Estimates, from a fitted model

Columns: ML-estimated atomic volume Ω [Å³]; ML-estimated formation energy [eV/atom]; ML-estimated Young modulus [GPa]; ML-estimated incompressibility [GPa]
Sc0.95Y0.05CoTe4, 25.4, -0.65, 65, 43
Li2NiC4N4 (#227), 14.00, -0.08, 42.0, 29
CsSc5S8, 22.8, -2.14, 84, 59
RbB2H3O5, 11.23, -1.96, 34.3, 24
Al5B6, 9.93, -0.12, 219, 150
PtNi0.06Co0.94O2 (#166), 10.36, -1.01, 286, 270
NaHf2N3, 12.83, -1.61, 229, 140
Sr2SiTe2S2, 28.6, -1.51, 45.1, 37
CdB7, 8.73, -0.04, 323, 170
Nd2Hf2SiO9, 12.89, -3.72, 192, 160
Fm-3m Li2CoHC6N6, 13.65, -0.04, 38.4, 27
LiAlCl3, 22.5, -1.73, 21.8, 17
CuSSi2, 17.79, -0.27, 106, 80
Y1.9Sn0.1O3, 14.74, -3.84, 176, 150
SiH9Cl3O2F3, 13.27, -1.23, 10.4, 8
HLi3Al4O8, 10.30, -2.97, 128, 80
AlCdCl5H4O2, 17.71, -1.43, 22.0, 16
ScRh2, 16.02, -0.66, 200, 180
H10BI3SN4, 14.91, -0.38, 15.7, 14
Ag7VSb4, 20.4, -0.03, 61, 76
In2FeCl6, 26.1, -1.19, 23.4, 20
MnCo4Sc, 13.05, -0.25, 176, 150
EuBiTe2O9, 13.68, -1.73, 128, 100
CsTiH2S2O9, 13.65, -1.89, 46.9, 27